Surrogate-model predictions

Q: What does ML-r2SCAN+rVV10 give for the cubic V3Si(110)/hexagonal CoSn(0001) interface?
A: The work of separation is 4.95 J/m².

Q: What does ML-r2SCAN+rVV10 give for Bi(0001) on Li2CO3(001) (zabuyelite structure) (remark: this method failed a lab check: a work of adhesion's change between two substrates)?
A: The work of separation is 0.25 J/m².

Task: estimate the ML-r2SCAN+rVV10 result for the cubic Ba3SnO(111)/tetragonal CaMoO4(112) interface (remark: this method failed a lab check: work of separation).
Answer: work of separation 1.11 J/m²

Q: What does ML-r2SCAN+rVV10 give for Pm-3m HfIr3(110) on P-3m1 Ta2C(01-11)?
A: The work of separation is 5.64 J/m².